Machine-learning estimates, not calculations

ML-estimated r2SCAN+rVV10 predicts that P4/mmm MnPt(110) on F-43m InP(111)B (remark: this method failed a lab check: work of separation) has a work of separation of 2.27 J m⁻².